{"formula": "monoclinic Bi1 Mo1 O14 Sr3 Ti4", "sg": "P21/c", "xc": "ML-r²SCAN+U", "max. atomic-sphere spin moment m_s [μB]": 1.61}